Note: every value here is a machine-learned estimate of the named method's result; none was calculated or measured. Some random noise has been added.

Property: segregation energy per atom (most stable interface position minus a position inside the semiconductor); system: interstitial Al at the buried interface of PdAs2-covered Si(001) (remark: an idealized interface); estimated r2SCAN value: about -2.8 eV.
Note on Bi substituting for Si at the Pb/SiGe(110) interface (remark: an idealized interface): segregation energy with estimated r2SCAN is -2.0 eV.
With the estimated r2SCAN functional, the interfacial segregation energy for one Hf atom in an interstitial position at the interface of CaGe on Si(110) (remark: an idealized interface) works out to about -1.63 eV.
The value we adopt for the estimated r2SCAN segregation energy (energy change on moving the dopant from inside the semiconductor to its most stable interface site) of the C-on-Si substitution at the buried interface of NiSi2-covered SiGe(001) (remark: an idealized interface) is 0.50 eV.
For the segregation energy (energy change on moving the dopant from inside the semiconductor to its most stable interface site) for Ni at an interstitial site at the plane of contact between amorphous Ta0.7La0.3O2.2 and Si(001) (remark: an idealized interface; a learned potential made the glass), the estimated r2SCAN value is about -0.2 eV.
With estimated r2SCAN, the interface segregation energy (referenced to the dopant inside the semiconductor, negative if the best interface site attracts it) for a single Al interstitial at the junction of LaZn and Si(001) (remark: an idealized interface) is -3.3 eV.
For a system consisting of a single Bi atom replacing Si located at the Si(110)/YGe boundary (remark: an idealized interface), the estimated r2SCAN minimum segregation energy (interface minus semiconductor interior, at the most favourable site) is about -1.4 eV.
